Estimates from a network trained on simulations for known or invented materials.

La9Si3Sn9Ir12Ru7 [P2/m]
functional: ML-r2SCAN
G-modulus: 67 GPa

amorphous W56Si42Al2 oxynitride with 44% N
functional: ML-r2SCAN+rVV10
remark: a learned potential made the glass
Young's modulus (Y): 117 GPa

monoclinic Ba8CaY2Sn2Pd3 [C2/c]
functional: ML-r2SCAN
estimated E_g: 0.00 eV

ZrO2–crystalline NiIr interface
functional: ML-r2SCAN
remark: a learned potential made the glass
unrelaxed interfacial separation energy per unit area: 1.63 J/m^2

junction between Al0.5Ga0.5Sb and In0.625Al0.375As0.8125Sb0.1875, coherently strained to (110)-oriented InAs
functional: ML-HSE06 + SOC
remark: this method failed a lab check
barrier height for holes going from Al0.5Ga0.5Sb to In0.625Al0.375As0.8125Sb0.1875: 0.41 eV

Zn2FeTeO6 [C2/c], at 300 K
functional: ML-r2SCAN+U
κ_lat without phonon-isotope scattering: 9.2 W/m·K

orthorhombic TiNb12Ge3 [Pmmm]
functional: ML-r2SCAN
G-modulus: 66 GPa

orthorhombic Ge9H6CoN6S2(110) surface [Imm2], from the bulk band edges
functional: ML-r2SCAN+rVV10
ionization potential: 5.25 eV